Estimated by a model fitted to DFT

## monoclinic hafnium oxide (No. 14), Re-Y pair (Re_Hf–Y_Hf)
ML-estimated HSE06 results
remark: shallow levels aren't counted
trap level E_t − E_v (1−/0): 3.95 eV

## carbon (No. 227), Ge-N pair (Ge_C–N_i)
estimated HSE06 results
remark: shallow levels aren't counted
trap level E_t − E_v (0/1+): 1.75 eV

## BN (F-43m), La on B's site next to Mg on B's site
surrogate HSE06 results
remark: shallow levels aren't counted
trap depth E_c − E_t (1−/0): 3.82 eV

## α-quartz silica (No. 154), migration of the Te_O–V_O pair, q = -2
estimated r2SCAN results
migration barrier: 4.67 eV

## zinc-blende AlAs (F-43m), Ta on Al's site next to interstitial Mn
estimated HSE06 results
binding energy of the complex for (Ta_Al–Mn_i)¹⁺ formed from Ta_Al⁰ + Mn_i¹⁺ (positive if bound): 0.66 eV

## zinc-blende ZnS, Li-Li pair (Li_i–Li_i)
ML-HSE06 results
remark: shallow levels aren't counted
trap level E_t − E_v (0/2+): 2.47 eV

## 3C-silicon carbide (No. 216), F-Be pair (F_Si–Be_i)
estimated HSE06 results
binding energy of the complex for (F_Si–Be_i)³⁺ formed from F_Si¹⁺ + Be_i²⁺ (positive if bound): 0.7 eV

## Si2N2O (Cmc21), La on Si's site next to S on O's site
estimated HSE06 results
remark: shallow levels aren't counted
trap level E_t − E_v (1+/2+): 0.82 eV

## monoclinic zirconia, Ti-Cu pair (Ti_Zr–Cu_i)
estimated HSE06 results
binding energy of the complex for neutral pair from neutral constituents (positive if bound): 1.75 eV

## IGZO (No. 10), Zr-O pair (Zr_Ga–O_i), ordered alloy phase
ML-predicted HSE06 results
binding energy of the complex for E_F at midgap (positive if bound): 0.31 eV

## CuAu-type InGaAs2, Ag-Cl pair (Ag_Ga–Cl_i), ordered alloy phase
ML-predicted HSE06 results
binding energy of the complex for (Ag_Ga–Cl_i)⁰ formed from Ag_Ga¹⁻ + Cl_i¹⁺ (positive if bound): 0.68 eV

## wurtzite aluminum nitride, W-H pair (W_Al–H_i)
surrogate HSE06 results
binding energy of the complex for (W_Al–H_i)⁴⁺ formed from W_Al³⁺ + H_i¹⁺ (positive if bound): -1.53 eV

## hafnium silicate (No. 141), As-W pair (As_Si–W_Si)
estimated HSE06 results
remark: shallow levels aren't counted
trap depth E_c − E_t (5−/4−): 0.02 eV

## α-germanium, Cl-Cl pair (Cl_Ge–Cl_i)
ML-HSE06 results
binding energy of the complex for (Cl_Ge–Cl_i)²⁺ formed from Cl_Ge¹⁺ + Cl_i¹⁺ (positive if bound): 1.49 eV

## zinc-blende GaSb (F-43m), La on Ga's site next to Si on Sb's site
ML-HSE06 results
binding energy of the complex for E_F at the VBM (positive if bound): 0.19 eV

## wurtzite GaN (P63mc), Be on Ga's site next to interstitial Co
ML-HSE06 results
binding energy of the complex for neutral pair from neutral constituents (positive if bound): 3.94 eV